# A fitted model's guesses for possibly hypothetical materials

GdFeSi₃ [#107]
functional: ML-r²SCAN
smallest principal Drude plasma energy ħω_p: 3.23 eV

GdZn₃N₃ [#194]
functional: ML-r2SCAN shifted to the HSE06 gap
index of refraction n for 589 nm light: 2.86

Ba₂YO₃ [#1]
functional: ML-r²SCAN
magnetic moment: 0.000 μB/atom

SrCa2Al2Ge2 [Immm]
functional: ML-r²SCAN
real part of the dielectric function at 633 nm: 11.8